| formula | symmetry | system | method | remark | result |
|---|---|---|---|---|---|
| bcc tantalum | - | scandium dissolved at low concentration | ML-r²SCAN | - | enthalpy of solution from the pure element 0.9 eV |
| P42/nmc ZrO2(100) on I4/mmm Ca2ZnN2(110) | - | - | ML-r2SCAN+rVV10 with HSE06 band edges | - | VBM of ZrO2 relative to Ca2ZnN2 -2.3 eV |
| amorphous germanium-silicon-antimony-tellurium-selenium (13 at.% Ge, 14 at.% Si, 27 at.% Sb, 22 at.% Te and 24 at.% Se) | - | - | ML-r2SCAN+D3 | a learned potential made the glass | formation energy per atom (ΔEf) -0.1 eV atom⁻¹ |
| InPdO3 | Pnma, orthorhombic | (212) surface | ML-r²SCAN | - | work function 5.9 eV |
| Zr4PdN2 | Cmcm, orthorhombic | - | ML-r²SCAN | - | modulus of elasticity in shear 96 GPa |
| FrBO2 | Pnma, orthorhombic | - | ML-r2SCAN+rVV10 | - | predicted band gap 4.2 eV |
| Rb9Ce9Hf2SiSe24 | P2_1/m, monoclinic | - | ML-r2SCAN+rVV10 | - | electron effective mass m* 11 m_e |
| NiZrS4 | C2/m | - | ML-r2SCAN+rVV10 | - | modulus of elasticity in shear 23 GPa |